Surrogate-model predictions

compound & method & remark & result \\
\hline
R-3m PdCoO2(0001) on P6/mmm Li3N(11-20) & ML-predicted r2SCAN+rVV10 & this method failed a lab check: work of separation & ideal work of separation (W_sep) 3.3 J/m² \\
orthorhombic Y₃Ge₄(001)/perovskite YCrO₃(001) & ML-predicted r2SCAN+rVV10 & this method failed a lab check: work of separation & ideal work of separation (W_sep) 1.9 J/m² \\
spinel MgSc₂S₄(110)/cubic NbRuSb(110) & ML-predicted r2SCAN+rVV10 & - & ideal work of separation (W_sep) 1.5 J/m² \\
tetragonal Ba₂OTe(001)/cubic BaO(100) & ML-predicted r2SCAN+rVV10 & - & ideal work of separation (W_sep) 0.3 J/m² \\
β-Mo₂N(001)/tetragonal V₅Si₃(110) & ML-predicted r2SCAN+rVV10 & - & ideal work of separation (W_sep) 4.3 J/m² \\
cubic Si(100)/rhombohedral RbLaO₂(0001) & ML-predicted r2SCAN+rVV10 & - & ideal work of separation (W_sep) 0.5 J/m² \\
Pm-3m LaSn3(100) on P63/mmc PtSn(10-10) & ML-predicted r2SCAN+rVV10 & - & ideal work of separation (W_sep) 1.5 J/m² \\
Cu₃Au(111) coating on tungsten carbide-structured MoC(101̄0) & ML-predicted r2SCAN+rVV10 & this method has passed no lab check, and failed one on pairs that react & separation work 3.3 J/m² \\
Pnma Nb2C(100) on Fm-3m NaF(100) & ML-predicted r2SCAN+rVV10 & this method failed a lab check: work of separation & ideal work of separation (W_sep) 1 J/m² \\
orthorhombic Ta₅B₆(010)/orthorhombic BaZnOS(110) & ML-predicted r2SCAN+rVV10 & this method failed a lab check: work of separation & ideal work of separation (W_sep) 2.3 J/m² \\
P63/mmc Ti2AlN(0001) on C2/m NiPS3(001) & ML-predicted r2SCAN+rVV10 & this method failed a lab check: work of separation & ideal work of separation (W_sep) 3.3 J/m² \\
tetragonal BiOCl(001)/trigonal CaI₂(0001) & ML-predicted r2SCAN+rVV10 & - & ideal work of separation (W_sep) 0.2 J/m² \\
cubic HoTe(100)/TiO₂(100) (P4₂/mnm) & ML-predicted r2SCAN+rVV10 & this method failed a lab check: work of separation & ideal work of separation (W_sep) 1.1 J/m² \\
rutile RuO₂(100)/zinc-blende ZnTe(110) & ML-predicted r2SCAN+rVV10 & this method failed a lab check: work of separation & ideal work of separation (W_sep) 0.9 J/m² \\
fcc Ni(111)/hexagonal MgTe(101̄0) & ML-predicted r2SCAN+rVV10 & this method failed a lab check: work of separation & ideal work of separation (W_sep) 1.3 J/m² \\
SiC(110) (F4̄3m)/rhombohedral KErTe₂(101̄4) & ML-predicted r2SCAN+rVV10 & - & ideal work of separation (W_sep) 1.2 J/m² \\